## Ca0.5Pb0.5Zr0.75Sn0.25O3/BaSnO3 on SrZr0.5Sn0.5O3(001)
an ML model of a dielectric-dependent hybrid with spin–orbit coupling results
remark: this method failed a lab check
VBM of Ca$_{0.5}$Pb$_{0.5}$Zr$_{0.75}$Sn$_{0.25}$O$_{3}$ relative to BaSnO$_{3}$: 1.5 eV

## Cu (111)/GeSe monolayer
ML-r²SCAN+rVV10 with HSE06 band edges results
remark: this method failed a lab check
n-type Schottky barrier: 0.9 eV

## PtMnO$_{3}$ (R$\bar{3}$, rhombohedral), at a temperature of 300 K
ML-r²SCAN+U results
isotopically pure lattice thermal conductivity: 15 W/m·K

## InP (P63mc), C on P's site, in the growth that favours it most
ML-r²SCAN+rVV10 with HSE06 band edges results
remark: further charges may be stable
formation energy for E$_{F}$ in the middle of the band gap: 2.3 eV